RuSr2O (space group Pnna)
functional: ML-r2SCAN
intrinsic resistivity at 300 K: 27.7 μΩ cm

junction between PbTiO₃ and AgNbO₃, pseudomorphic on SrTiO₃(001)
functional: an ML model of a dielectric-dependent hybrid + SOC
remark: this method failed a lab check
valence band discontinuity ΔEv (positive if higher in PbTiO₃): 0.27 eV

orthorhombic mercury rhodium oxide HgRhO₃ (space group Pnma, No. 62)
functional: ML-r2SCAN
free-carrier plasma frequency: 1.76 eV

monoclinic Li₂C₂N₃H₂Cr₂ (space group C2/c, No. 15)
functional: ML-r2SCAN
effective mass of electrons: 2.45 m_e

amorphous Rh44Ta29Mg18Si9 oxide
functional: ML-HSE06
remark: a learned potential made the glass
estimated band gap (tail states included): 4.11 eV

ScO₁.₀₉N₀.₂₇/4H-SiC
functional: ML-r2SCAN with hybrid band edges
remark: a learned potential made the glass; this method failed a lab check
conduction-edge offset (Sc₁O₁.₀₉N₀.₂₇ relative to 4H-SiC): 0.17 eV

cubic potassium magnesium fluoride KMgF₃ (space group Pm3̄m, No. 221), Fe_Mg center, at the allowed chemical potentials that minimize its formation energy
functional: ML-r2SCAN with HSE06 band edges
remark: further charges may be stable
defect formation energy E^f for a mid-gap Fermi level: 0.13 eV

cubic ThAu₂In intermetallic (space group Fm3̄m, No. 225), (111) face
functional: ML-PBEsol
E_vac − EF: 4.41 eV

trigonal CuAsPd₂ (101̄3) (space group P31m, No. 157)
functional: an ML model of the study of adsorption in HSE06 (starting from r2SCAN+D4's structures)
ΔE_ads(CO) at the HSE06 level: -1.19 eV

cubic zirconium oxide ZrO₂ (space group P4̄3m, No. 215), v_Zr center, at the allowed chemical potentials that minimize its formation energy
functional: ML-r2SCAN with HSE06 band edges
remark: further charges may be stable
defect formation energy E^f for a mid-gap Fermi level: 2.11 eV

Ti3Sb on N-terminated diamond(110)
functional: ML-r2SCAN with HSE06 band edges
remark: this method failed a lab check
n-SBH: 2.71 eV

HgC4N2H4Cl2 (space group C2/m)
functional: ML-r2SCAN+rVV10
incompressibility: 21.0 GPa